Rough figures, taken from calculations and perturbed at random

Crystal & Symmetry & System & Functional & Remark & Result \\
\hline
ZrSiO4 & I4_1/amd & complex formed by Zr-site La and Zr-site Y (LaZr–YZr) & approximate HSE06 & a lower state of La_Zr–Y_Zr(+1) may be missing & (0/+) thermodynamic transition level above the valence band edge 0.08 eV \\
beta-Ga2O3 & C2/m & Ge on Ga's site next to a vacancy of Ga & approximate HSE06 & the host may rearrange around Ge_Ga–v_Ga(+1); v_Ga(+2) can rearrange into a lower defect; the host may rearrange around v_Ga(+2); v_Ga can rearrange into a lower defect & binding energy for Fermi level at the host's own trapped hole's level (positive means attraction) -1.85 eV \\
alpha-Al2O3 & - & complex formed by Al-site Y and a missing O atom (YAl–VO) & approximate HSE06 & - & (-/0) thermodynamic transition level above the valence band edge 7.04 eV \\
GaSb & - & complex formed by Sb-site Si and Sb-site Si (SiSb–SiSb) & approximate HSE06 & - & binding energy for neutral pair from neutral constituents (positive means attraction) -0.19 eV \\